To the reader: each result here is what a machine-learned model estimates the named functional would give, not a calculation or measurement. Some random noise has been added.

According to surrogate r2SCAN, the best-site segregation energy for one B atom in place of a host Si atom located at the Si(110)/CoSi (FeSi type) boundary (remark: an idealized interface) equals about -0.7 eV.
Surrogate r2SCAN segregation energy (best interface site versus semiconductor bulk, negative values favour pile-up) for the S interstitial located at the Ge(111)/GdSi2 boundary (remark: an idealized interface): -4.0 eV.
The surrogate r2SCAN value of the best-site segregation energy for the P_Si substitutional defect at the junction of Ti5Ge3 and SiGe(110) (remark: an idealized interface) is -1.3 eV.
Note that the surrogate r2SCAN interface segregation energy for the In_Ge substitutional defect at the buried interface of Yb3Si5 (AlB2 type with ordered vacancies)-covered Ge(001) (remark: an idealized interface) is about -1.20 eV.
Estimated dopant segregation energy (positive if the dopant prefers the semiconductor interior to every interface site) for a single Cr interstitial at the interface between Er5Si3 (Mn5Si3 type) and Ge(001) (remark: an idealized interface) (surrogate r2SCAN): -3.2 eV.
